These calculated values have been blurred a little, so none is exact.

Question: For W<sub>i</sub> diffusion in θ-aluminum(III) oxide (q=+2, unpaired electrons: 2), what is the E<sub>mig</sub> along [0 1 0] in approximate DFT (r2SCAN)? Answer: 1.08 eV.
[approximate DFT (r2SCAN)] The migration barrier in all three dimensions for vacancy-assisted diffusion of substitutional yttrium on indium sites in indium monophosphide (q=-3) is about 1.95 eV.
This section concerns Li migration by the interstitial mechanism in InGaZnO4 (P2/m, ordered crystalline, charge +1), whose E<sub>mig</sub> along [0 1 0] in approximate DFT (r2SCAN) is about 0.65 eV.
Estimated migration barrier in all three dimensions for F<sub>i</sub> diffusion in iridium (approximate DFT (r2SCAN)): 1.66 eV.
For Pd migration by the interstitial mechanism in YOF (R-3m, rhombohedral, charge +2) (remark: In r2SCAN the search met a form with two or more host atoms on other elements' sites, 2.6 eV under the path's top; The r2SCAN search in 96 sites also met a path whose top is at only about 2.2 eV), the migration energy in the (0 0 1) plane expected from approximate DFT (r2SCAN) is 2.93 eV.
As for vacancy-assisted diffusion of substitutional copper on tantalum sites in rock-salt tantalum(IV) carbide, the migration barrier in all three dimensions with approximate DFT (r2SCAN) comes out at about 3.53 eV.
For S<sub>i</sub> diffusion in zinc-blende boron nitride (q=0), the migration barrier in all three dimensions expected from approximate DFT (r2SCAN) is about 4.40 eV.
Evaluating the migration energy in the (0 0 1) plane for Pd<sub>i</sub> diffusion in bulk 2H-moly disulfide (q=0) with approximate DFT (r2SCAN) gives 0.36 eV.
The approximate hybrid DFT (HSE06) prediction for the migration energy in the (0 0 1) plane of vacancy-assisted diffusion of substitutional carbon on oxygen sites in wurtzite beryllium monoxide (q=0) is about 3.43 eV.
For reference, the approximate DFT (r2SCAN) E<sub>mig</sub> along [0 0 1] for F<sub>i</sub> diffusion in rutile tin(IV) oxide (q=-1) is 0.09 eV.
Approximate hybrid DFT (HSE06) puts the E<sub>mig</sub> along [0 0 1] for Ti<sub>i</sub> diffusion in orthorhombic disilicon dinitride oxide (q=+2, unpaired electrons: 2) at about 0.73 eV.
Next is N migration by the interstitial mechanism in Ga2O3 (C2/m, β-phase, charge +1, unpaired electrons: 2) (remark: If the spin changes on the way, to 0 unpaired electrons, the barrier in r2SCAN could be as low as 1.16 eV, or lower if opposite spins part; If the spin changes on the way, to 0 unpaired electrons, the barrier in HSE06 could be as low as 1.17 eV, or lower if opposite spins part; In r2SCAN, in the smaller cell, this record's own spin lies at only 1.11 eV at the highest saddle of the path with 0 unpaired electrons), where approximate DFT (r2SCAN) puts the E<sub>mig</sub> along [0 1 0] at about 1.8 eV.
Density functional theory with approximate hybrid DFT (HSE06) puts the migration barrier in all three dimensions for vacancy-assisted diffusion of substitutional silicon on gallium sites in gallium monoarsenide (q=-2) at about 2.43 eV.
Applied to Ca migration by the interstitial mechanism in TiO2 (I41/amd, anatase, charge +2), approximate DFT (r2SCAN) gives the migration barrier in all three dimensions as 1.0 eV.
The table lists the approximate hybrid DFT (HSE06) E<sub>mig</sub> along [0 0 1] for Ca<sub>i</sub> diffusion in zircon-type ZrSiO<sub>4</sub> (q=+2) as about 0.07 eV.
